Q: What does ML-HSE06 give for Ni on P's site in BGaP2 in R3m (remark: further charges may be stable)?
A: The (0/-) defect level above the top of the valence band is 0.59 eV.

Q: What does ML-r2SCAN give for amorphous Ga69Si31 oxynitride with 10% N (remark: a learned potential made the glass)?
A: The estimated energy gap including band tails is 3.05 eV.

Q: What does ML-r2SCAN+rVV10 give for Sc3CrSiSeS4 in P-3m1?
A: The estimated bandgap energy is 0.00 eV.

Task: estimate the ML-r2SCAN+U result for Li5V(MnO4)2F2 in P21/c.
Answer: heat of formation -2.43 eV per atom

Task: estimate the ML-HSE06 result for Ge1 Na2 Ni1 O4(012) in Pc (from the bulk band edges).
Answer: ionization potential (IP) 6.09 eV

Task: estimate the ML-r2SCAN result for Ba1 P2 Pd1 in Cmcm.
Answer: incompressibility 78 GPa

Task: estimate the ML-r2SCAN result for a neutral vacancy on the O sublattice in ordered Zn₀.₅Mg₁.₅O₃ in Cmmm (in the oxygen-rich limit).
Answer: formation enthalpy 0.52 eV

Task: estimate the ML-r2SCAN result for amorphous GeTeS (atomic ratio Ge:Te:S = 35:49:16) (remark: a learned potential made the glass).
Answer: dielectric constant κ (static) 21.1

Task: estimate the ML-r2SCAN result for crystalline Hf₃MoC₄/Al₂O₃ (remark: a learned potential made the glass).
Answer: unrelaxed work of separation 1.46 J/m²

Q: What does ML-HSE06 + spin-orbit coupling give for Al0.5Ga0.5As/Al0.3125Ga0.6875As0.8125P0.1875 on GaAs(110) (remark: this method failed a lab check)?
A: The valence band offset of Al₀.₅Ga₀.₅As with respect to Al₀.₃₁₂₅Ga₀.₆₈₇₅As₀.₈₁₂₅P₀.₁₈₇₅ is -0.05 eV.

Task: estimate the ML-r2SCAN result for crystalline AuBa/Al₂O₃, with 7 O/nm² at the interface (remark: a learned potential made the glass; this method failed a lab check).
Answer: effective gate work function φm,eff 3.84 eV

Q: What does ML-r2SCAN give for Ba8 P2 Pt1 in C2/m?
A: The plasma energy is 1.22 eV.

Task: estimate the ML-r2SCAN result for Ca1 Cu2 O3 in C2/c.
Answer: incompressibility 111 GPa

Q: What does ML-r2SCAN+rVV10 give for C₁₉H₁₅NO₃Se in P-1?
A: The CBM effective mass is 7.0 m_0.

Q: What does ML-HSE06 give for Bi4 Np2 Rb3 Sc1 Te12 in P-3m1?
A: The estimated bandgap energy is 1.42 eV.

Q: What does ML-r2SCAN give for Sc3Bi on amorphous HfSiO4 with 2 O/nm² between them (remark: a learned potential made the glass)?
A: The unrelaxed work of separation is 2.61 J/m².

Task: estimate the ML-r2SCAN+rVV10 result for Ba9 N3 P1 Sb2 in C2/c.
Answer: CBM effective mass 0.63 m_0

Q: What does ML-r2SCAN+rVV10 with HSE06 band edges give for NiGe(101) on a CaHI(001) substrate (remark: this method failed a lab check)?
A: The electron injection barrier is 1.34 eV.

Q: What does ML-r2SCAN give for amorphous Co39Ta30P21Y10 (remark: a learned potential made the glass)?
A: The formation energy E_f is -0.40 eV per atom.

Task: estimate the ML-r2SCAN with HSE06's shift result for amorphous GePSe (atomic ratio Ge:P:Se = 28:15:57) (remark: a learned potential made the glass; this method failed a lab check).
Answer: estimated Tauc optical gap 1.43 eV

Q: What does ML-r2SCAN give for Ga(SO4)F in C2/c?
A: The valence-band hole effective mass is 3.3 m_0.

Task: estimate the ML-HSE06 + spin-orbit coupling result for ZnTe/Zn0.5Cd0.5Te on CdTe(110) (remark: this method failed a lab check).
Answer: conduction band offset of Zn₀.₅Cd₀.₅Te with respect to ZnTe -0.12 eV

Q: What does ML-r2SCAN give for GeMn4S8 in C2/m?
A: The plasma energy is 1.83 eV.

Task: estimate the ML-r2SCAN result for Co4 Os4 Sn3 Ta4 Ti3 W12 in Amm2.
Answer: heat of formation -0.14 eV per atom